About these data: all values are estimated by a machine-learned model of the named method and are neither calculated nor measured. Some random noise has been added.

Estimated DFT-r2SCAN interface segregation energy for the Pt_i defect at the plane of contact between dinickel germanide and silicon(110) (remark: an idealized interface): about -2.4 eV.
Property: bulk-to-interface transfer energy (dopant energy at the best interface site minus that in the semiconductor); system: Ru at an interstitial site in the interfacial region of ScNi<sub>2</sub>Ga/silicon(001) (remark: an idealized interface); estimated DFT-r2SCAN value: -2.0 eV.
Note that the estimated DFT-r2SCAN segregation energy for the amorphous In<sub>0.8</sub>Nb<sub>0.2</sub>O<sub>1.7</sub>/silicon(001) interface with an interstitial Al atom (remark: an idealized interface; a learned potential made the glass) is about -3.6 eV.
The estimated DFT-r2SCAN number for the interface segregation energy of Be at a site normally held by Ge where Lu<sub>5</sub>Si<sub>3</sub> meets germanium(001) (remark: an idealized interface) is -1.20 eV.
For the segregation energy (energy change on moving the dopant from inside the semiconductor to its most stable interface site) for one S atom in place of a host Si atom at the buried interface of platinum-covered silicon(001) (remark: an idealized interface), the estimated DFT-r2SCAN value is -2.1 eV.
